Output of a DFT surrogate (not simulated directly).

Crystal	Method	Remark	Threshold voltage shift ΔVth [V]
SiO2/HfO2 (amorphous, oxide dipole layer with Ge/Pm = 75/25)	ML-r2SCAN	a learned potential made the glass; this method failed a lab check; the HfO2 is largely crystalline	-0.183
SiO2/HfO2 (amorphous, oxide dipole layer with Tm/Sr = 50/50)	ML-r2SCAN	a learned potential made the glass; this method failed a lab check; the HfO2 is largely crystalline	-0.763
SiO2/HfO2 (amorphous, oxide dipole layer with P/Sc = 50/50)	ML-r2SCAN	a learned potential made the glass; this method failed a lab check; the HfO2 is largely crystalline	-0.279
amorphous SiO2/HfO2 with an oxide layer of 75% Lu and 25% In	ML-r2SCAN	a learned potential made the glass; this method failed a lab check; the HfO2 is largely crystalline	-0.193
SiO2/HfO2 (amorphous, oxide dipole layer with Mg/Mo = 75/25)	ML-r2SCAN	a learned potential made the glass; this method failed a lab check; the HfO2 is largely crystalline	-0.279
SiO2/HfO2 (amorphous, oxide dipole layer with B/Ho = 50/50)	ML-r2SCAN	a learned potential made the glass; this method failed a lab check; the HfO2 is largely crystalline	-0.237
SiO2/HfO2 (amorphous, oxide dipole layer with La/Nb = 75/25)	ML-r2SCAN	a learned potential made the glass; this method failed a lab check; the HfO2 is largely crystalline	-0.504
SiO2/HfO2 (amorphous, oxide dipole layer with Ti/Tl = 75/25)	ML-r2SCAN	a learned potential made the glass; this method failed a lab check; the HfO2 is largely crystalline	-0.349
SiO2/HfO2 (amorphous, oxide dipole layer with Rb/Sn = 75/25)	ML-r2SCAN	a learned potential made the glass; this method failed a lab check; the HfO2 is largely crystalline	-1.622
SiO2/HfO2 (amorphous, oxide dipole layer with Al/Ac = 75/25)	ML-r2SCAN	a learned potential made the glass; this method failed a lab check; the HfO2 is largely crystalline	-0.141
SiO2/HfO2 (amorphous, oxide dipole layer with Na/C = 75/25)	ML-r2SCAN	a learned potential made the glass; this method failed a lab check; the HfO2 is largely crystalline	-1.441
amorphous SiO2/HfO2 with an oxide layer of 75% Ce and 25% Nb	ML-r2SCAN	a learned potential made the glass; this method failed a lab check; the HfO2 is largely crystalline	-0.467
SiO2/HfO2 (amorphous, oxide dipole layer with Al/Na = 50/50)	ML-r2SCAN	a learned potential made the glass; this method failed a lab check; the HfO2 is largely crystalline	-0.846
amorphous SiO2/HfO2 with an oxide layer of 75% Ti and 25% Y	ML-r2SCAN	a learned potential made the glass; this method failed a lab check; the HfO2 is largely crystalline	-0.119
SiO2/HfO2 (amorphous, oxide dipole layer with Ca/La = 50/50)	ML-r2SCAN	a learned potential made the glass; this method failed a lab check; the HfO2 is largely crystalline	-0.789
SiO2/HfO2 (amorphous, oxide dipole layer with Zr/Nb = 75/25)	ML-r2SCAN	a learned potential made the glass; this method failed a lab check; the HfO2 is largely crystalline	-0.087
amorphous SiO2/HfO2 with an oxide layer of 50% B and 50% Mg	ML-r2SCAN	a learned potential made the glass; this method failed a lab check; the HfO2 is largely crystalline	-0.281
amorphous SiO2/HfO2 with an oxide layer of 50% Mo and 50% Pr	ML-r2SCAN	a learned potential made the glass; this method failed a lab check; the HfO2 is largely crystalline	-0.401
SiO2/HfO2 (amorphous, oxide dipole layer with Pr/Dy = 75/25)	ML-r2SCAN	a learned potential made the glass; this method failed a lab check; the HfO2 is largely crystalline	-0.564
SiO2/HfO2 (amorphous, oxide dipole layer with V/Sn = 75/25)	ML-r2SCAN	a learned potential made the glass; this method failed a lab check; the HfO2 is largely crystalline	-0.178
SiO2/HfO2 (amorphous, oxide dipole layer with Ti/Yb = 75/25)	ML-r2SCAN	a learned potential made the glass; this method failed a lab check; the HfO2 is largely crystalline	-0.066
SiO2/HfO2 (amorphous, oxide dipole layer with Ac/Zr = 75/25)	ML-r2SCAN	a learned potential made the glass; this method failed a lab check; the HfO2 is largely crystalline	-0.507
SiO2/HfO2 (amorphous, oxide dipole layer with In/Al = 75/25)	ML-r2SCAN	a learned potential made the glass; this method failed a lab check; the HfO2 is largely crystalline	-0.096
SiO2/HfO2 (amorphous, oxide dipole layer with Al/Li = 75/25)	ML-r2SCAN	a learned potential made the glass; this method failed a lab check; the HfO2 is largely crystalline	-0.293
a-SiO2/a-HfO2 interface with BeO_x interlayer	ML-r2SCAN	a learned potential made the glass; this method failed a lab check; the HfO2 is largely crystalline	0.054
amorphous SiO2/HfO2 with an oxide layer of 75% Al and 25% Lu	ML-r2SCAN	a learned potential made the glass; this method failed a lab check; the HfO2 is largely crystalline	0.025
SiO2/HfO2 (amorphous, oxide dipole layer with Be/La = 75/25)	ML-r2SCAN	a learned potential made the glass; this method failed a lab check; the HfO2 is largely crystalline	-0.168
amorphous SiO2/HfO2 with an oxide layer of Sr, at 10.9×10¹⁴ cations/cm²	ML-r2SCAN	a learned potential made the glass; this method failed a lab check; the HfO2 is largely crystalline	-1.148
SiO2/HfO2 (amorphous, oxide dipole layer with Sr/W = 75/25)	ML-r2SCAN	a learned potential made the glass; this method failed a lab check; the HfO2 is largely crystalline	-0.915
amorphous SiO2/HfO2 with an oxide layer of 75% Zr and 25% Yb	ML-r2SCAN	a learned potential made the glass; this method failed a lab check; the HfO2 is largely crystalline	-0.101
amorphous SiO2/HfO2 with an oxide layer of 75% Yb and 25% Tb	ML-r2SCAN	a learned potential made the glass; this method failed a lab check; the HfO2 is largely crystalline	-0.306
SiO2/HfO2 (amorphous, oxide dipole layer with Ca/Ti = 50/50)	ML-r2SCAN	a learned potential made the glass; this method failed a lab check; the HfO2 is largely crystalline	-0.442